Calculated results with some random noise added

crystal; space group; system; theory; remark; result
silicon; -; complex of Sn occupying one Si site and the Zn-on-Si substitution at nearest-neighbour separation; approximate HSE06; -; complex binding energy for total charge -1 0.65 eV
wurtzite BeO; -; fluorine atom occupying an oxygen site next to fluorine on the oxygen site; approximate HSE06; -; equilibrium binding energy at the valence band's top -0.72 eV
wurtzite AlN; P63mc; B on Al's site next to Y on Al's site; approximate HSE06; -; complex binding energy, B_Al(0) + Y_Al(0) + e⁻ → B_Al–Y_Al(-1) 0.1 eV
zinc-blende InP; F-43m; first-neighbour pair formed by the H interstitial and N at a site normally held by P; approximate HSE06; -; binding energy of the neutral pair 1.01 eV
hafnon, HfSiO4; -; La_Hf-N_O complex; approximate HSE06; the host may rearrange around La_Hf–N_O(+3); complex binding energy, La_Hf(-1) + N_O(+4) → La_Hf–N_O(+3) 1.62 eV
hexagonal La2O3; -; Sr on La's site next to Y on La's site; approximate HSE06; -; binding energy for Sr_La(-1) + Y_La(0) → Sr_La–Y_La(-1) 0.01 eV
α-quartz SiO2; -; substitutional C on the Si site paired with an extra K atom between lattice sites at nearest-neighbour distance; approximate HSE06; -; binding energy of the complex formed via C_Si(+1) + K_i(+1) → C_Si–K_i(+2) 0.13 eV
MgO; Fm-3m; B on Mg's site next to N on O's site; approximate HSE06; -; binding energy evaluated at mid-gap 2.29 eV
zinc-blende GaP; F-43m; 1NN complex of Zn on the Ga sublattice with a vacant Ga site; approximate HSE06; "Zn_Ga–v_Ga(0) can rearrange into a lower defect; the host may rearrange around Zn_Ga–v_Ga(0); Zn_Ga–v_Ga can rearrange into a lower defect; v_Ga can rearrange into a lower defect"; charge-neutral pair binding energy 1.02 eV
monoclinic HfO2; -; Sr in place of one Hf atom beside Nb substituting for Hf; approximate HSE06; -; energy gain upon Nb_Hf(-1) + Sr_Hf(-2) → Nb_Hf–Sr_Hf(-3) -0.73 eV
zinc-blende GaAs; F-43m; S on As's site next to Si on Ga's site; approximate HSE06; -; binding energy of the 0 complex -0.09 eV
HfZrO4; Pc; Mg on Hf's site next to Y on Zr's site, an ordered alloy; approximate HSE06; "the host may rearrange around Mg_Hf–Y_Zr(+1); the host may rearrange around Mg_Hf(+1); a lower state of Mg_Hf(+1) may be missing"; defect-pair binding energy for Mg_Hf(+1) + Y_Zr(0) → Mg_Hf–Y_Zr(+1) 0.86 eV
4H-SiC; P63mc; nearest-neighbour configuration of substitutional F on the C site and the B-on-Si substitution; approximate HSE06; -; binding energy for B_Si(-1) + F_C(+1) → B_Si–F_C(0) 2.01 eV
beta-Ga2O3; C2/m; nearest-neighbor pair of Mg on the Ga site and Al in place of one Ga atom; approximate HSE06; -; fixed-charge binding energy (q = -1) -0.08 eV
2H-WS2; P63/mmc; O on the S sublattice with the H_i defect as its nearest neighbour; approximate HSE06; -; binding energy with pair and constituents neutral 0.57 eV
wurtzite GaN; P63mc; complex of a vacant gallium site and a nitrogen vacancy; approximate HSE06; -; reaction energy gain for v_Ga(-2) + v_N(+1) → v_Ga–v_N(-1) 2.43 eV